Estimates, from a fitted model

Table. ML-estimated bandgap [electron-volts].
Bi1.74Tl0.26S3: 1.00
LaS2.95N0.05: 2.33
Ca0.96Hg0.04Se: 3.88
Sn0.51Ca0.49S: 1.58
Cs2AgBiI0.43Br5.57: 2.20
Tl10Zn2Sb4S13: 1.87
Li2Be2Al2SiSe8: 3.62
HgP2: 1.34
CsCaCl1.2F1.8: 8.96
P1 GaAsSeO3: 3.26
Na2MgGe2Te6: 1.10
NiO0.69F0.31: 3.71
In4Li2Te7: 1.46
Ba4WN4Cl2: 2.74
Fm-3m Mn0.06Cd0.94F2: 6.22
RbNdGd6Te11: 0.98